Estimates for ideal, clean interfaces

Crystal & Method & Remark & Result \\
\hline
Fm-3m Pd(100) on I-4 ZnIn2Se4(100) & ML-r2SCAN+rVV10 & this method failed a lab check: work of separation & work of separation per unit area 2.02 J/m^2 \\
WC(11-20) grown on CaMgC$_2$O$_6$(21-34) & ML-r2SCAN+rVV10 & this method failed a lab check: work of separation & work of separation per unit area 1.2 J/m^2 \\
Cu(111) grown on Zn$_2$V$_2$O$_7$(021) & ML-r2SCAN+rVV10 & this method failed a lab check: work of separation & work of separation per unit area 0.91 J/m^2 \\
Co$_2$AlSi$_2$(01-11) grown on TbMg(100) & ML-r2SCAN+rVV10 & - & work of separation per unit area 3.05 J/m^2 \\
RuAl(110)/rutile-structured TiO$_2$(110) interface & ML-r2SCAN+rVV10 & this method failed a lab check: a work of adhesion's change between two substrates & interface separation energy 1.64 J/m^2 \\
monoclinic MoO$_2$(10-1) grown on NbAu$_2$(10-10) & ML-r2SCAN+rVV10 & - & work of separation per unit area 3.83 J/m^2 \\
tetragonal HfO$_2$(101) grown on Li$_2$Se(111) & ML-r2SCAN+rVV10 & - & work of separation per unit area 0.73 J/m^2 \\
ZrIr$_3$(100) grown on Bi$_2$MoO$_6$(110) & ML-r2SCAN+rVV10 & this method failed a lab check: work of separation & work of separation per unit area 2.15 J/m^2 \\
Fm-3m BaS(100) on F-43m ZnS(110) & ML-r2SCAN+rVV10 & - & work of separation per unit area 0.43 J/m^2 \\
IrO$_2$(100) grown on TaB(010) & ML-r2SCAN+rVV10 & - & work of separation per unit area 5.79 J/m^2 \\
ThGe(100) grown on TaRuSb(110) & ML-r2SCAN+rVV10 & this method failed a lab check: work of separation & work of separation per unit area 2.31 J/m^2 \\
Co$_2$MnAl(111) grown on Ti$_3$O(10-10) & ML-r2SCAN+rVV10 & - & work of separation per unit area 4.26 J/m^2 \\
Nb$_3$Te(110) grown on FeRh(111) & ML-r2SCAN+rVV10 & - & work of separation per unit area 4.73 J/m^2 \\
hexagonal ZnS(10-10) grown on Bi$_2$OS$_2$(001) & ML-r2SCAN+rVV10 & - & work of separation per unit area 0.51 J/m^2 \\
CrO$_2$(110) grown on Ru(10-11) & ML-r2SCAN+rVV10 & - & work of separation per unit area 2.36 J/m^2 \\
MoN(10-10) grown on TiS$_2$(0001) & ML-r2SCAN+rVV10 & this method failed a lab check: work of separation & work of separation per unit area 1.2 J/m^2 \\
CaZrO$_3$(001) grown on GaAs(110) & ML-r2SCAN+rVV10 & - & work of separation per unit area 1.24 J/m^2 \\
Cr$_3$C(010) grown on TiGe$_2$(001) & ML-r2SCAN+rVV10 & - & work of separation per unit area 4.89 J/m^2 \\
Sr$_3$SiO(100) grown on CsS(101) & ML-r2SCAN+rVV10 & - & work of separation per unit area 0.75 J/m^2 \\
P21/m ZrTe3(001) on F-43m ScNiSb(100) & ML-r2SCAN+rVV10 & this method failed a lab check: work of separation & work of separation per unit area 1.28 J/m^2 \\
P4/nmm HfSiS(001) on I4/mmm Sr4As2O(001) & ML-r2SCAN+rVV10 & this method failed a lab check: work of separation & work of separation per unit area 0.5 J/m^2 \\
Zn(0001) on MgF2(110) (rutile structure) & ML-r2SCAN+rVV10 & this method failed a lab check: a work of adhesion's change between two substrates & interface separation energy 0.34 J/m^2 \\
Na(110)/Nb$_2$C(01−12) interface & ML-r2SCAN+rVV10 & this method has passed no lab check, and failed one on pairs that react & interface separation energy 1.13 J/m^2 \\
Cmcm YGe(111) on R-3m Bi(01-12) & ML-r2SCAN+rVV10 & - & work of separation per unit area 1.12 J/m^2 \\